Learned estimates of DFT results for real and hypothetical materials (not calculations).

1. Be15 P10 Si2 (space group Imm2), (100) surface plane: ML-DFT-r2SCAN VBM depth below vacuum 4.62 eV
2. H1 P5 Sr8 (space group I$\bar{4}$), (110) surface plane: ML-r2SCAN+rVV10 VBM depth below vacuum 3.39 eV
3. As1 Be3 In1 Se3 (space group P3m1), (11$\bar{2}$0) surface plane: ML-r2SCAN+rVV10 VBM depth below vacuum 5.52 eV
4. Al1 Fe1 O5 Si1 (space group Pnma), (010) surface plane: ML-DFT-r2SCAN VBM depth below vacuum 7.45 eV
5. NiSn3(PO4)4 (space group Pm), (10-1) surface: ML-r2SCAN+U VBM depth below vacuum 6.85 eV
6. TiF4 (space group Pnma), (100) surface: ML-r2SCAN+rVV10 VBM depth below vacuum 10.27 eV
7. As2 Ga1 K2 (space group P2$_1$/c), (120) surface plane: ML-r2SCAN+rVV10 VBM depth below vacuum 2.91 eV
8. Hf3N4 (space group I-43m), (111) surface: ML-DFT-r2SCAN VBM depth below vacuum 4.96 eV
9. Be1 Cl4 Na2 (space group Pnma), (001) surface plane: ML-DFT-r2SCAN VBM depth below vacuum 7.59 eV
10. RbAmO3 (space group Pm-3m), (100) surface: ML-DFT-r2SCAN VBM depth below vacuum 3.62 eV
11. Bi2 O10 Se3 (space group C2/c), (110) surface plane: ML-DFT-r2SCAN VBM depth below vacuum 7.17 eV
12. Ge1 Rb2 S4 Sn1 (space group P2/m), (111) surface plane: ML-r2SCAN+rVV10 VBM depth below vacuum 3.85 eV
13. Bi2 O5 Zr1 (space group Cmc2$_1$), (310) surface plane: ML-DFT-r2SCAN VBM depth below vacuum 6.32 eV
14. ThTeS (space group P-62m), (10-10) surface: ML-r2SCAN+rVV10 VBM depth below vacuum 5.36 eV
15. Cu1 In1 S4 Zn2 (space group I$\bar{4}$2m), (001) surface plane: ML-DFT-r2SCAN VBM depth below vacuum 5.08 eV
16. Nd6 O12 U1 (space group R$\bar{3}$), (0001) surface plane: ML-DFT-r2SCAN (remark: 4f levels left out) VBM depth below vacuum 5.68 eV
17. Lu2 Na1 O4 Rb1 (space group P6$_3$/mmc), (30$\bar{3}$1) surface plane: ML-DFT-r2SCAN VBM depth below vacuum 3.73 eV
18. As2 Ni3 O8 (space group P2$_1$/c), (100) surface plane: ML-r2SCAN+U VBM depth below vacuum 7.75 eV
19. Al2 I2 Se1 Te1 (space group P2$_1$/m), (100) surface plane: ML-r2SCAN+rVV10 VBM depth below vacuum 6.08 eV
20. KV3Se4 (space group P21/c), (12-1) surface: ML-DFT-r2SCAN VBM depth below vacuum 4.02 eV
21. Rb2 Si1 Te3 (space group Cmc2$_1$), (100) surface plane: ML-r2SCAN+rVV10 VBM depth below vacuum 4.17 eV
22. Ba1 N2 Ti1 (space group Pm), (010) surface plane: ML-r2SCAN+rVV10 VBM depth below vacuum 3.23 eV
23. Be4 Ge19 Y4 (space group I$\bar{4}$3m), (211) surface plane: ML-DFT-r2SCAN VBM depth below vacuum 4.48 eV
24. Ga1 In1 K2 Te4 (space group I$\bar{4}$2m), (301) surface plane: ML-r2SCAN+rVV10 VBM depth below vacuum 4.32 eV
25. B2 Ca2 O5 (space group P$\bar{1}$), (001) surface plane: ML-r2SCAN+U VBM depth below vacuum 6.15 eV
26. F1 O2 V1 (space group P4/n), (111) surface plane: ML-r2SCAN+rVV10 VBM depth below vacuum 8.90 eV
27. Hg1 Mg2 Te3 (space group C2/m), (001) surface plane: ML-DFT-r2SCAN VBM depth below vacuum 5.59 eV
28. As2 B4 O9 (space group P3), (10$\bar{1}$1) surface plane: ML-r2SCAN+U VBM depth below vacuum 7.24 eV
29. As1 Hf1 S3 (space group P2$_1$/c), (10$\bar{2}$) surface plane: ML-DFT-r2SCAN VBM depth below vacuum 5.66 eV
30. Al1 H1 I2 (space group Pmn2$_1$), (110) surface plane: ML-DFT-r2SCAN VBM depth below vacuum 6.29 eV
31. Ba1 O6 Pb2 Sr1 (space group Pmc2$_1$), (100) surface plane: ML-DFT-r2SCAN VBM depth below vacuum 4.96 eV
32. Ca1 Mn2 O8 P2 (space group P$\bar{1}$), (1$\bar{1}$2) surface plane: ML-r2SCAN+U VBM depth below vacuum 6.18 eV